Values estimated by a neural network for real and hypothetical materials.

According to ML-r2SCAN+U and HSE06, Yb4Ta3SbMo4O28 (space group P-1) has a total (electronic + ionic) dielectric constant of 14.3.